This document contains no calculations or measurements, only machine-learned estimates of what each named method would give. Some random noise has been added.

[estimated r²SCAN] The work of adhesion (energy per area to part the interface into relaxed surfaces, leaving the impurity where the energy is lower) for the Rh(111)/olivine-structured BeAl2O4(100) interface with 4.1 H atoms per square nanometre (remark: not checked against measurements) is 1.09 J/m2.
We report the estimated HSE pair binding energy (neutral defects, positive = bound) for a vacancy of W next to Sc on W's site in 2H-WS2 (P63/mmc) as 0.2 eV.
For the Ir(111)/TaN(001) (rock salt type) interface after the addition of Cl at 10.4 atoms per nm² (remark: not checked against measurements), the work of separation at the estimated r²SCAN level of theory is 0.17 J/m2.
The complex binding energy (neutral pair from neutral constituents, energy released on pairing) for interstitial H next to interstitial S in theta-Al2O3 (C2/m), according to estimated HSE, is about 3.05 eV.
The predicted bulk-to-interface transfer energy (dopant energy at the best interface site minus that in the semiconductor) for the Ag/Si(110) heterointerface hosting C at a site normally held by Si (remark: an idealized interface), using estimated r²SCAN, is -0.9 eV.
Estimated HSE | Fe on Si's site next to Ga on Si's site in zinc-blende SiGe (F-43m, an ordered alloy) | Eb (positive means attraction) for neutral pair from neutral constituents | about 0.4 eV
The estimated r²SCAN functional places the dopant segregation energy (positive if the dopant prefers the semiconductor interior to every interface site) for the amorphous Nb2O5/Si(001) heterointerface hosting Al at a site normally held by Si (remark: an idealized interface; a learned potential made the glass) at about -1.4 eV.
Density functional theory with estimated HSE puts the association energy (neutral defects, positive if bound) for Ga on Si's site next to W on Ge's site in zinc-blende SiGe (F-43m, an ordered alloy) at -0.3 eV.
For a system consisting of Pt on Ga's site next to interstitial Zn in zinc-blende GaSb (F-43m), the estimated HSE binding energy (positive if they attract) (between neutral defects) is 1.2 eV.
Question: For one Ag atom in an interstitial position at the interface of Ge(001) with an overlayer of amorphous PrYO3 (remark: an idealized interface; a learned potential made the glass), what is the energy of segregation (dopant at the optimal interface site minus dopant in the semiconductor) in estimated r²SCAN? Answer: -1.4 eV.
Question: For the Ag(111)/ZrO2(-111) (baddeleyite type) junction incorporating 4.5 atoms of F per square nanometre (remark: not checked against measurements), what is the interfacial work of separation in estimated r²SCAN? Answer: 0.74 J/m2.
When C at a site normally held by Si at the interface of TaGe2 on Si(001) (remark: an idealized interface) is treated with estimated r²SCAN, the interface segregation energy is -0.7 eV.
When In(101)/fluorite-structured CoSi2(110) with a sheet density of 7.0e14 F atoms per cm² between film and substrate (remark: not checked against measurements) is treated with estimated r²SCAN, the work of separation (relaxed separated slabs minus the joined interface, per unit area, with the impurity on its preferred side) is 0.5 J/m2.
In the case of Ca(001) deposited over H at 1.50 monolayer coverage on Ga2O3(100) (β-gallia type) (remark: this method failed a lab check: a work of adhesion's change between two substrates), the work of separation (relaxed separated slabs minus the joined interface, per unit area, with the impurity on its preferred side) from estimated r2SCAN+rVV10 is 1.14 J/m2.
